# A fitted model's guesses for possibly hypothetical materials (not calculations)

Formula, Theory, Mass density [g/cm3]
non-crystalline Ga7Ge15S35Si33Te10, an ML model of a learned potential, 3.11
amorphous Si76Al24 oxynitride with 39% N, an ML model of a learned potential, 2.70
non-crystalline Si0.44Ti0.3Sc0.26O1.87, an ML model of a learned potential, 3.09
non-crystalline Al11Ga20Ge35S15Se19, an ML model of a learned potential, 4.25